Calculated results with some random noise added

HfO<sub>4</sub>Si [I4<sub>1</sub>/amd, tetragonal], F–Ti complex (FO–TiHf)
functional: approximate HSE06
pairing energy (energy cost of separating the pair) for (F<sub>O</sub>–Ti<sub>Hf</sub>)<sup>×</sup> from F<sub>O</sub><sup>•</sup> + Ti<sub>Hf</sub>′: 0.76 eV

sinoite (N<sub>2</sub>OSi<sub>2</sub>), vacancy–H complex (V<sub>Si</sub>–H<sub>i</sub>)
functional: approximate HSE06
remark: v_Si–H_i(-3) may not be converged
(-2/-3) CTL below the CBM: 4.05 eV

ordered Hf<sub>0.5</sub>Zr<sub>0.5</sub>O<sub>2</sub> [Pc, monoclinic], Y–H complex (Y<sub>Hf</sub>–H<sub>i</sub>), compositionally ordered alloy
functional: approximate HSE06
pairing energy (energy cost of separating the pair) for neutral pair from neutral constituents: 4.73 eV

diamond cubic Si [Fd-3m, cubic], Bi–Bi complex (BiSi–BiSi)
functional: approximate HSE06
pairing energy (energy cost of separating the pair) for (Bi<sub>Si</sub>–Bi<sub>Si</sub>)<sup>×</sup> from Bi<sub>Si</sub><sup>×</sup> + Bi<sub>Si</sub><sup>×</sup>: 0.02 eV

HfO<sub>2</sub> [P2<sub>1</sub>/c, monoclinic], O-vacancy-assisted migration of O-site F, monoclinic, q = +1
functional: approximate HSE06
migration energy barrier E<sub>m</sub> parallel to the (1 0 0) plane: 3.54 eV

La<sub>2</sub>O<sub>3</sub> [P-3m1, trigonal], Ga interstitial migration, hexagonal, q = +1
functional: approximate HSE06
migration energy barrier E<sub>m</sub> parallel to the (0 0 1) plane: 1.61 eV

monoclinic ZrO2 [P21/c], Cl on O's site next to La on Zr's site
functional: approximate HSE06
pairing energy (energy cost of separating the pair) for neutral pair from neutral constituents: 4.91 eV

SeZn [F-43m, cubic], Se-vacancy-assisted migration of Se-site Cl, zinc-blende, q = +1
functional: approximate r²SCAN
migration energy (E<sub>m</sub>) for three-dimensional transport: 2.09 eV

wurtzite AlN [P6<sub>3</sub>mc, hexagonal], Be–Li complex (BeAl–LiAl)
functional: approximate HSE06
pairing energy (energy cost of separating the pair) for (Be<sub>Al</sub>–Li<sub>Al</sub>)′ from Be<sub>Al</sub>′ + Li<sub>Al</sub><sup>×</sup>: 0.33 eV

rock-salt MgO, B–vacancy complex (BMg–VMg)
functional: approximate HSE06
pairing energy (energy cost of separating the pair) for (B<sub>Mg</sub>–V<sub>Mg</sub>)<sup>•</sup> from B<sub>Mg</sub><sup>•</sup> + V<sub>Mg</sub><sup>×</sup>: 1.28 eV

InP [F-43m, cubic], In-vacancy-assisted migration of In-site Fe, zinc-blende, q = -3, unpaired electrons: 5
functional: approximate r²SCAN
migration energy (E<sub>m</sub>) for three-dimensional transport: 2.04 eV

theta-Al<sub>2</sub>O<sub>3</sub>, F–Ga complex (FO–GaAl)
functional: approximate HSE06
(+1/-1) CTL above the VBM: 5.18 eV

O<sub>4</sub>SiZr [I4<sub>1</sub>/amd, tetragonal], La–H complex (La<sub>Zr</sub>–H<sub>i</sub>)
functional: approximate HSE06
pairing energy (energy cost of separating the pair) for (La<sub>Zr</sub>–H<sub>i</sub>)<sup>×</sup> from La<sub>Zr</sub>′ + H<sub>i</sub><sup>•</sup>: 0.43 eV

hexagonal BN, C–Mg complex (CN–MgB)
functional: approximate HSE06
remark: C_N–Mg_B(-1) has rearranged away from the named sites
acceptor ionization energy (0/-1): 2.15 eV

zinc-blende ZnS [F-43m], Al on Zn's site next to a vacancy of S
functional: approximate HSE06
pairing energy (energy cost of separating the pair) for (Al<sub>Zn</sub>–V<sub>S</sub>)′ from Al<sub>Zn</sub><sup>•</sup> + V<sub>S</sub>′′: 0.99 eV

Se<sub>2</sub>W [P6<sub>3</sub>/mmc, hexagonal], Pt interstitial migration, bulk 2H, q = 0
functional: approximate HSE06
migration energy barrier E<sub>m</sub> parallel to the (0 0 1) plane: 1.15 eV